Estimated by a model fitted to DFT

Pm-3m ThTe(110) on C2/m NbAs2(10-1) | surrogate r²SCAN+rVV10 | work of interfacial separation 1.8 J m⁻²
P4/nmm CuMnAs(001) on Pnma SrHfO3(101) | surrogate r²SCAN+rVV10 (remark: this method failed a lab check: work of separation) | work of interfacial separation 1.4 J m⁻²
CuAu3 (100)/TbMg (100) junction | surrogate r²SCAN+rVV10 | work of interfacial separation 3.4 J m⁻²
NbIr (100)/LaRu2 (100) junction | surrogate r²SCAN+rVV10 | work of interfacial separation 4 J m⁻²
Cr (100)/CuS2 (100) junction | surrogate r²SCAN+rVV10 | work of interfacial separation 4.1 J m⁻²
TiRu (100)/SiO2 (100) (I-42d) junction | surrogate r²SCAN+rVV10 (remark: this method failed a lab check: work of separation) | work of interfacial separation 3 J m⁻²
NbRh3 (110)/InGaP2 (100) [zincblende (110)] junction | surrogate r²SCAN+rVV10 (remark: this method failed a lab check: work of separation) | work of interfacial separation 3.9 J m⁻²
TmAu (100)/LaPd3 (110) junction | surrogate r²SCAN+rVV10 | work of interfacial separation 3.5 J m⁻²
Zr2Si (101)/TaRu (101) junction | surrogate r²SCAN+rVV10 | work of interfacial separation 3.9 J m⁻²
t-ZrO2 (001)/ZnPdF6 (0001) junction | surrogate r²SCAN+rVV10 | work of interfacial separation 0.5 J m⁻²
Co2MnAl (100)/NbC (100) junction | surrogate r²SCAN+rVV10 | work of interfacial separation 3.2 J m⁻²
Im-3m Cr(100) on P63/m Si3N4(10-10) | surrogate r²SCAN+rVV10 (remark: this method failed a lab check: work of separation) | work of interfacial separation 3.1 J m⁻²
CuAu (101)/Ba2Nb5O9 (001) junction | surrogate r²SCAN+rVV10 | work of interfacial separation 1.5 J m⁻²
TiSi2 (001) (Fddd)/Ac (111) junction | surrogate r²SCAN+rVV10 | work of interfacial separation 2.3 J m⁻²
Ni2Si (100)/BaNiF6 (10-10) junction | surrogate r²SCAN+rVV10 (remark: this method failed a lab check: work of separation) | work of interfacial separation 1.9 J m⁻²
Ta2AlC (0001)/PbCl2 (101) junction | surrogate r²SCAN+rVV10 (remark: this method failed a lab check: work of separation) | work of interfacial separation 1.7 J m⁻²